Crystal; Symmetry; System; Functional; Remark; Result
amorphous Ge23As23Se54; -; -; ML-r²SCAN+D3; a learned potential made the glass; predicted band gap excluding tail states 1.60 eV
TlBi3Te2; P-3m1; -; ML-r²SCAN+rVV10; -; modulus of elasticity in shear 19.6 GPa
Si0.867N0.133:H glass (17 at.% H, ρ = 2.475 g/cm³); -; -; ML-r²SCAN+rVV10; a learned potential made the glass; modulus of elasticity in tension 121 GPa
Cu; P4132; dilute Bi solute; ML-r2SCAN; -; ΔH_sol (elemental solute reference) 1.73 eV
monoclinic K2NpFeS4; P2/m; -; ML-r²SCAN+rVV10; -; conduction-band effective mass 5.3 mₑ
tetragonal YTl2GeF9; I-42m; -; ML-r2SCAN; -; r2SCAN electronic dielectric constant 2.64
Ge–Te–S glass (23 at.% Ge, 38 at.% Te and 39 at.% S); -; -; ML-r²SCAN+rVV10; a learned potential made the glass; modulus of elasticity in tension 17.8 GPa
MgZn3O4; Cm; -; ML-r2SCAN; -; predicted electronic band gap 1.86 eV
LaSc2O3N; Pnma; -; ML-r2SCAN; -; bulk modulus 162 GPa
orthorhombic MgScInSe4; Imma; -; ML-r²SCAN+rVV10; -; m_h 0.84 mₑ
interface of Si0.5Ge0.375Sn0.125 with Ge0.625Si0.375 (substrate: Si0.21875Ge0.78125(110)); -; -; ML-HSE06 + spin-orbit coupling; this method failed a lab check; valence band step from the second layer to the first layer 0.13 eV
SiBZrOx glass (Si:B:Zr = 40:38:22); -; -; ML-r²SCAN+rVV10; a learned potential made the glass; formation energy per atom (E_form) -2.94 eV atom⁻¹